Estimates, from a fitted model

# ML-estimated bandgap [electron-volts]
Sr0.95Fe0.05Te is 3.0
Pb0.98Mn0.02Se is 0.26
Ho1 Pr1 S3 is 2.2
Cs2SnI0.4Cl5.6 is 3.7
Cd0.61Hg0.39Se is 0.80
Cd0.64Hg0.36Se is 0.8
RbSm0.9Dy0.1O2 is 4.8
Ag4 Cs1 Se3 is 0.9
Bi1.24Sb0.76Te1.92Se1.08 is 0.24
Fe3 O8 V2 is 0.9
Cs2 Ge2 Hg3 S8 is 2.8
Zn2PbO2 (C2/c) is 1.4
S2 Sb2 Se3 Sr2 is 1.5
K1 La1 O7 Ta2 is 3.9
Cd1 Cs2 F4 is 6.4
Cu1 Lu2 Mn1 O6 (P2_1/c, monoclinic) is 1.3
Li0.95Zn0.05Si1.97Al0.03N3 (Cmc2_1, orthorhombic) is 6.1
Er3La0.98Y0.02S6 is 2.3
Cs2GeP2 is 1.7
Cd1 Na4 Se6 Si2 (C2, monoclinic) is 2.7
Ba0.9Sr0.1Ca2Ge3O9 is 4.8
Ge0.6Cd0.4S is 2.0
B1 Nd1 O8 Sb2 is 3.5
Rb6Al4Zn9Se18 is 3.0